Estimates, from a fitted model

Each compound, then its ML-estimated elastic constant C12 [GPa]
GeCo3 = 141
lutetium hexaboride (LuB6) = 30.6
YbV12Ni2B2C11 = 143
CaNaF3 = 28.8
Zn0.32Ni0.68 = 138
Zr0.95Hf0.05B1.97 = 52
Nb3.8O0.2 (Pm-3n) = 141
CdClH = 20.2
Mo0.1V0.9 = 131
In2Ga3Sb5 = 35.0
H3P = 2.80
Ag0.96Ge0.04 = 87
MnCS3 = 36.3
CsBr0.74Cl0.26 = 9.6
MgPb3 = 33.7
ZrAlCu2 = 107
Zr5SiB2 = 77
cubic WNi (#229) = 219
KCl0.22Br0.78 = 6.5
Cd2Si = 41.6
Ca3Ag3Te3As7 = 30.6
Ru0.96Ni0.04 = 190
cubic Y2V2S7 (#227) = 49.2
tetragonal NaGaSe2 (#140) = 25.5
RbCsI2 = 6.0
NaLa2Br7 = 18.1
Co0.8Mg0.2 = 108
Al0.752Ga0.048Co6.32W0.88 = 169
BeFe2IF7 = 18.8
AlGaP2S8 = 4.97
Cd0.79La0.21O = 98